At the ML-HSE06 + SOC level, the In0.125Al0.5625Ga0.3125As0.9375P0.0625–Ga0.875In0.125As heterointerface (substrate: GaAs(001)) (remark: this method failed a lab check) shows a CBO (In0.125Ga0.875As relative to In0.125Al0.5625Ga0.3125As0.9375P0.0625) of -0.5 eV. According to ML-r2SCAN meta-GGA, cubic BeIr (Pm-3m, No. 221) has a predicted E_gap of 0.0 eV. According to ML-r2SCAN meta-GGA, LaRuGe (Pnma) has a predicted E_gap of 0.0 eV. According to ML-r2SCAN meta-GGA, K9Al2Ag (P4/mbm) has a bulk modulus B of 8 GPa. According to ML-HSE06 hybrid DFT, the (111) facet of tetragonal ZrOSe (P4/nmm, No. 129) (from the bulk band edges) has an ionization potential of 5.7 eV. At the ML-r2SCAN meta-GGA level, the (10-10) facet of rhombohedral PtPb3 (R32, No. 155) shows a work function Φ of 3.9 eV. According to ML-r2SCAN with HSE06 band edges, ScIn3 on 6H-SiC (0001) (remark: this method failed a lab check) has an n-type Schottky barrier of 1.0 eV. According to ML-r2SCAN meta-GGA, rhombohedral TaBiCu2O6 (R-3, No. 148) has a m_h* of 1.8 m_0. At the ML-r2SCAN+rVV10 level, the (130) surface of SrHf4N6 (Cmcm) shows an ionization potential of 3.6 eV. At the ML-r2SCAN with HSE06's shift level, amorphous In18Te53Se29 (remark: a learned potential made the glass; this method failed a lab check) shows a predicted optical band gap (Tauc) of 0.7 eV. At the ML-r2SCAN meta-GGA level, tetragonal NbHf2Mg (P4/mmm, No. 123) shows a predicted E_gap of 0.0 eV. According to ML-r2SCAN+rVV10, ZnCdSb2P2 (Pna21) has a predicted E_gap of 0.9 eV. At the ML-r2SCAN, quasi-harmonic to first order level, triclinic ZnCN2 (zinc cyanamide) (P-1, No. 2) shows a mean linear thermal expansion coefficient at room temperature from r2SCAN of 8 ppm/K. According to ML-HSE06 + SOC, the AlSb–In0.4375Al0.5625As0.75Sb0.25 heterointerface (substrate: GaSb(110)) (remark: this method failed a lab check) has a CBO (In0.4375Al0.5625As0.75Sb0.25 relative to AlSb) of -0.8 eV. According to ML-r2SCAN+rVV10, a-Ge0.55Mg0.45Ox (remark: a learned potential made the glass) has a mass density (ρ) of 4.0 g/cc. At the ML-r2SCAN+rVV10 level, a-Al-Sr-O-N (cation ratio Al:Sr = 93:7, N/(N+O) = 0.29) (remark: a learned potential made the glass) shows a mass density (ρ) of 3.2 g/cc. According to ML-HSE06 hybrid DFT, rhombohedral La2BiSbW2O12 (R-3, No. 148) has a predicted E_gap of 3.1 eV. According to ML-r2SCAN meta-GGA, Er5Si3 on Si(110), with segregated B has an interface energy E_int of 0.6 J/m². According to ML-r2SCAN+rVV10, Fr6Cs6GaBSb6 (Fmm2) has a CBM effective mass of 0.4 m_0. At the ML-r2SCAN meta-GGA level, orthorhombic Pt4Ni4Fe3 (Immm, No. 71) shows a plasma frequency of 5.1 eV. At the ML-r2SCAN meta-GGA level, Ge/Sr site exchange in orthorhombic Cu3SrBa2Ge3 (Pnma, No. 62) (charge: 0) shows an antisite pair formation energy (nearby sites) of 2.8 eV. At the ML-RPBE level, the (110) surface of KSr2Ta3O10 (P4/mmm) shows a ΔE_H (RPBE) of 0.6 eV. At the ML-HSE06 on a learned potential's paths level, Tl migration by the vacancy mechanism in Tl3GaSb4 (P4/mmm) (charge: 3, path: the easiest) shows a migration energy of 0.5 eV. According to ML-r2SCAN with HSE06 band edges, Fe on Mo's site in Sr2CaMoO6 (P21/c) (in the growth that favours it most) (remark: further charges may be stable) has a midgap formation energy of 1.7 eV.